| compound | space group | case | method | remark | result |
|---|---|---|---|---|---|
| Li-Ag compound Li3Ag2 | P4/mmm, no. 123 | Ag–Li antisite pair, charge: 0 | ML-DFT (r2SCAN) | - | formation energy of a close antisite pair 0.3 eV |
| bilayer VTe2 (group 160) | - | - | ML-r2SCAN+rVV10 | this method failed a lab check | interfacial work of separation 0.36 J/m2 |
| C9H15NO3 | P21 | - | ML-DFT (PBEsol) | - | ε_∞ 2.6 |
| I41md NbP(001) on R-3m ScAlCO(01-12) | - | - | ML-r2SCAN+rVV10 with HSE06 band edges | this method failed a lab check | n-type barrier height 0.6 eV |
| NdBi3Se6 (neodymium bismuth selenide) | P2_1/m, no. 11 | Bi_{Se} | ML-hybrid DFT (HSE06) | further charges may be stable; 4f levels left out | trap level E_t − E_v (1−/0) 0.3 eV |
| Ca2Si3S | P-1, no. 2 | calculated at 300 K | ML-r2SCAN+rVV10 | - | monoisotopic lattice thermal conductivity 4 W/(m K) |
| amorphous Si83B17 oxynitride with 58% N | - | - | ML-r2SCAN+rVV10 | a learned potential made the glass | formation energy E_f -1.7 eV atom⁻¹ |
| YLa3O6 (yttrium lanthanum oxide) | Ibam, no. 72 | - | ML-DFT (r2SCAN) | - | static dielectric constant κ 16 |